These calculated values have been blurred a little, so none is exact.

System: a complex of an oxygen vacancy and a substitutional zirconium impurity at the indium site (VO–ZrIn) in c-In2O3; functional: approximate r²SCAN; ΔE relative to the closest pair (lowest found, q = +3, d = 4.31 Å): about -0.40 eV.
For Al on Ge's site next to Sb on Ge's site in diamond-cubic Ge (Fd-3m), the approximate HSE association energy (positive if bound) for Fermi level in the middle of the gap is about 0.3 eV.
System: Sn in Cu at 650 K; functional: approximate r²SCAN; strongest segregation energy: about -1.09 eV.
Checked the approximate r2SCAN+rVV10 with HSE06 band edges barrier height for electrons going from the bottom layer to the top layer for Mo0.5W0.5Se2 on HfSe2 and got 1.23 eV.
The short answer is that the approximate r²SCAN ΔE relative to the closest pair (lowest found, q = 0, d = 3.98 Å) for F on S's site next to Nb on Mo's site in 2H-MoS2 (P63/mmc) is 0.3 eV.
[approximate HSE] The segregation energy from bulk GaAs for Cu as an interstitial at the interface of In0.25Ga0.75As on GaAs(001) (1.56×10¹⁴ per cm²) is about -0.2 eV.
The value we adopt for the approximate r²SCAN energy of the substitutional solute deep inside the Ge region, relative to the primary interface site of interfacial Cu_i in Si0.5Ge0.5/Ge(001) (1.55×10¹⁴ cm⁻²) (remark: another sort of site lies lower; the alloy is an ordered stand-in) is -0.13 eV.
In approximate HSE, the ΔEm ([1 0 0] direction) associated with silver hopping between interstitial positions in ordered ferroelectric Hf0.5Zr0.5O2 (Pc, doubly positive, unpaired electrons: 1) is about 1.44 eV.
The change in the band offsets of In0.5Al0.5As relative to InP for Sb in place of As or P at the interface of In0.5Al0.5As on InP(001) (1.43×10¹⁴ per cm²), according to approximate r²SCAN, is 0.0 eV.
